Values estimated by a neural network for real and hypothetical materials (not simulated directly)

[ML-r²SCAN with HSE06's shift] a-Hf15Si10.1B9.8O65 (remark: a learned potential made the glass; this method failed a lab check): predicted Tauc gap = 5.99 eV
[ML-r2SCAN] largely disordered Ni3Ti deposited on Al2O3 (remark: a learned potential made the glass; this method failed a lab check): effective work function = 4.13 eV
[ML-HSE06 + SOC] InAlAs (12.5% In)/InAs on InP(001) (remark: this method failed a lab check): electron barrier from the first layer into the second = -0.90 eV
[ML-DD-RSH-CAM] As3Mg2PSi2 (space group C2), vacant P site (Va_P) (remark: further charges may be stable): transition level above valence band (0/-1) = 1.20 eV
[ML-r2SCAN] K4O9V2Zn (space group C2): static dielectric constant = 7.8
[ML-HSE06] BiO8P2Rb3 (space group P-3m1): predicted band gap = 5.07 eV
[ML-RPBE] Rh13Ge2 (space group P-1), (001) surface: surface energy = 1.65 J/m2
[ML-r²SCAN+rVV10] RuAl(110)/WB(110) (remark: this method failed a lab check): work of separation = 4.19 J/m²
[ML-r²SCAN with HSE06's shift] a-Hf21.4Sc14.3O64.3 (remark: a learned potential made the glass; this method failed a lab check): predicted Tauc gap = 5.44 eV
[ML-r²SCAN+rVV10] RbDy2Cl7 (space group Pnma): mean electron effective mass = 2.05 m_e
[ML-r²SCAN+rVV10 with HSE06 band edges] PbSe(100) covered by NiSb2(010), coincidence cell 3 (remark: this method failed a lab check): electron barrier = 0.08 eV
[an ML model of a learned potential] amorphous gallium-germanium-antimony-tellurium (13 at.% Ga, 23 at.% Ge, 15 at.% Sb and 49 at.% Te): density = 5.49 g/cm³